All values below are estimates from a machine-learned model of what the named method would give, not calculations or measurements. Some random noise has been added.

According to surrogate HSE06, the pairing energy (isolated neutral defects minus neutral pair, positive if bound) for the first-neighbour pair formed by the P_C substitutional defect and one N atom in place of a host C atom in 3C-SiC equals 1.8 eV.
We report the surrogate HSE06 neutral-state binding energy for the defect formed when the Al monovacancy captures an extra B atom between lattice sites in zinc-blende AlAs as about 5.73 eV.
Note on a complex of a single Zr interstitial and a single Cu interstitial at nearest-neighbour separation in fluorite CeO2: association energy (energy released on pairing, with all species neutral) with surrogate HSE06 is 0.5 eV.
Within surrogate HSE06, the neutral complex binding energy for an extra Li atom between lattice sites and a single Be atom replacing Cu side by side in Cu2O (Pn-3m) comes to 1.36 eV.
For the pair binding strength (energy by which the neutral pair lies below its separate neutral constituents) of Mo at an interstitial site and interstitial Al side by side in zinc-blende CdTe, surrogate HSE06 yields about 2.2 eV.
Evaluating the binding energy (separated minus paired, all defects neutral) for a vacant O site and interstitial H side by side in anatase TiO2 with surrogate HSE06 gives 1.1 eV.
Turning to vanadium occupying one Ti site adjacent to C substituting for Ti in TiO2 (I41/amd) (remark: all defects neutral), the surrogate HSE06 pairwise binding energy amounts to 1.3 eV.
The surrogate HSE06 neutral binding energy (referenced to the two isolated neutral defects, positive if pairing is favoured) for an extra S atom between lattice sites immediately neighbouring an extra vanadium atom between lattice sites in SnO2 (P42/mnm) is 2.6 eV.
Result for Ni occupying one Si site immediately neighbouring an extra Cr atom between lattice sites in 4H-SiC, surrogate HSE06 level, binding energy (neutral pair relative to its separate neutral parts, positive if bound): about 4.14 eV.
The surrogate HSE06 number for the defect binding energy (pair and separate parts all uncharged, positive means bound) of Si at a site normally held by O as a nearest neighbour of a single Ni atom replacing In in bixbyite In2O3 is 2.5 eV.
Checked the surrogate HSE06 pair dissociation energy (energy needed to split the neutral pair into isolated neutral defects) for a pair of adjacent defects in rutile GeO2 comprising Sn on the Ge sublattice and Ca at a site normally held by Ge and got about 0.17 eV.
